Approximate values: calculated results with some random noise added.

When C on Si's site next to interstitial F in diamond cubic Si (Fd-3m) is treated with approximate HSE06, the metastable (0/-) charge transition level below the CBM is -0.17 eV.
The approximate r2SCAN (VASP, relaxed) number for the segregation energy relative to the bulk of B_Si at the a-Zr0.50Si0.50/Si contact (plane 3, site 1, 4 Si neighbours, sample 4) is -0.66 eV.
Within the approximate HSE06 approximation, the segregation energy relative to bulk silicon for interstitial Cl at the Ge/Si(111) interface (1.95·10¹⁴ at./cm²) (remark: another sort of site lies lower) takes the value -0.3 eV.
As for hafnium substituting for germanium paired with yttrium substituting for germanium (Hf_Ge–Y_Ge) in alpha-quartz germanium oxide (P3121) (remark: Hf_Ge–Y_Ge(0) is lower with its parts further apart; the host may rearrange around Hf_Ge–Y_Ge(+1); a lower state of Hf_Ge–Y_Ge(+1) may be missing), the (+/0) charge transition level above the VBM with approximate HSE06 comes out at about 1.35 eV.
Note on a Σ3(112) grain boundary in W with C in hole 1, in a 2-fold cell: energy of segregation per defect with approximate r2SCAN (VASP, on a learned potential's structure, cutoff ev: 450, mesh ang: 32, semicore: True) is about -1.73 eV.
Entry for As substituting for Ge in plane 4 (site 3, 1 Ge and 3 Si neighbors) at the a-Ti0.50(Si,Ge)0.50/Si0.5Ge0.5 interface, sample 2: approximate r2SCAN (Ansatz, on VASP's structure) segregation energy relative to the bulk = -0.19 eV.
